Neural-network predictions for materials that may not exist (not simulated directly).

Task: estimate the ML-HSE result for the point defect Fᵢ in F₄Pt (Fdd2) (remark: further charges may be stable).
Answer: (0/−) level relative to the valence band maximum 1.99 eV